Calculated results with some random noise added

{"formula": "zinc-blende InP", "case": "P atom occupying an In site paired with substitutional Se on the P sublattice", "xc": "approximate HSE06", "complex binding energy, P_In(+1) + Se_P(+1) → P_In–Se_P(+2) [eV]": 0.24}
{"formula": "Si2N2O", "sg": "Cmc21", "case": "interstitial Mo diffusion, orthorhombic, charge +2, unpaired electrons: 4", "xc": "approximate HSE06", "migration barrier (along [0 0 1]) [eV]": 0.49}
{"formula": "Sc2O3", "sg": "Ia-3", "case": "In on Sc moving with a neighbouring V_Sc with charge -3, bixbyite", "xc": "approximate HSE06", "diffusion barrier (in all three dimensions) [eV]": 2.9}
{"formula": "zinc-blende GaAs", "sg": "F-43m", "case": "Si substituting for Ga paired with a vacancy on the As site", "xc": "approximate HSE06", "remark": "Si_Ga–v_As can rearrange into a lower defect; v_As can rearrange into a lower defect", "neutral binding energy [eV]": 0.84}
{"formula": "alpha-quartz SiO2", "sg": "P3221", "case": "Si vacancy", "xc": "approximate HSE06", "remark": "the host may rearrange around v_Si(-2); v_Si(-3) may not be converged", "transition level above valence band (-2/-3) [eV]": 5.13}
{"formula": "diamond cubic Si", "sg": "Fd-3m", "case": "complex of gold substituting for silicon and sulfur at a silicon site", "xc": "approximate HSE06", "defect-pair binding energy for Au_Si(0) + S_Si(+1) → Au_Si–S_Si(+1) [eV]": 1.68}
{"formula": "W", "case": "Pd_W with a neighbouring V_W, bcc", "xc": "approximate r2SCAN", "migration barrier (in all three dimensions) [eV]": 1.7}
{"formula": "HfZrO4", "sg": "Pc", "case": "La on Hf's site next to Y on Hf's site, an ordered alloy", "xc": "approximate HSE06", "location of ε(0/-2) above the valence band edge [eV]": 1.77}